Values estimated by a neural network (not simulated directly).

ML-r²SCAN run on triclinic VSnO3 in P-1, (01-1) slab, from the bulk band edges finished: ionization potential = 4.60 eV
ML-r²SCAN run on amorphous SiO2/HfO2 with an oxide layer of 75% Ho and 25% Ga (remark: a learned potential made the glass; this method failed a lab check; the HfO2 is largely crystalline) finished: Vth shift = -0.265 V
ML-r2SCAN+rVV10 with HSE06 band edges run on InAl4Sb5 in Imm2, Mg on Al's site (remark: further charges may be stable) finished: (0/-) acceptor level above the valence band = 0.02 eV
ML-r2SCAN+rVV10 run on AuZnTe2 in C2/c finished: B0 = 34.5 GPa
ML-r²SCAN run on In in the Pd matrix (T = 600 K) finished: grain-boundary segregation free energy ΔG_seg = -0.10 eV
ML-r²SCAN run on crystalline Zr3ScN4 on amorphous ZrO2 (remark: a learned potential made the glass) finished: ideal work of separation with unrelaxed surfaces = 2.49 J m⁻²
ML-HSE run on orthorhombic Cd3TeSe2 in Imm2, nitrogen replacing tellurium (remark: further charges may be stable) finished: (0/-) acceptor level above the valence band = 0.04 eV
ML-r2SCAN+rVV10, from the Fermi surface run on monoclinic RuHgS2 in C2/m finished: ⟨ħω_p⟩ = 2.03 eV
ML-r²SCAN run on rhombohedral BeZnMgO3 in R-3, (10-17) slab finished: ionization potential = 5.70 eV
ML-r2SCAN+rVV10 run on Cu2GeF8 in C2/m, (201) surface, from the bulk band edges finished: ionization potential = 8.73 eV
ML-r²SCAN run on monoclinic Ca2Sr3Ge2N6 in C2/c finished: ΔEf = -0.87 eV atom⁻¹
ML-r2SCAN+rVV10 with HSE06 band edges run on hexagonal rhenium(0001)/tetragonal cadmium tin arsenide (110) stack (remark: this method failed a lab check) finished: Schottky barrier Φn = -0.51 eV